Surrogate-model predictions for known or invented materials (not simulated directly)

Within ML-r2SCAN+rVV10, K₂O₂Pb [P-1, No. 2] is found to have a Debye temperature of 203 K.